compound	method	remark	work of interfacial separation [J/m²]
film of antimony(011̄5) on iron diselenide (101)	ML-r2SCAN+rVV10	this method failed a lab check	0.60
film of titanium dioxide (100) (P4₂/mnm) on Hf₅Si₃(0001)	ML-r2SCAN+rVV10	this method failed a lab check	2.76
film of calcium fluoride (110) on calcium pyrotantalate (100)	ML-r2SCAN+rVV10	this method failed a lab check	1.04
Pnma TiSi(210) on P-4m2 HgCdTe2(100) [zincblende (110)]	ML-r2SCAN+rVV10	this method failed a lab check	0.94
F-43m BP(110) on Cmm2 V2MoO8(010)	ML-r2SCAN+rVV10	this method failed a lab check	1.93
film of CZTSe(001) on Cu₂CdSnTe₄(001)	ML-r2SCAN+rVV10	this method failed a lab check	0.89
film of scandium trialuminide (100) on MgPSe₃(0001)	ML-r2SCAN+rVV10	this method failed a lab check	1.07
film of lithium iodide (100) on cesium chloride (110)	ML-r2SCAN+rVV10	this method failed a lab check	0.30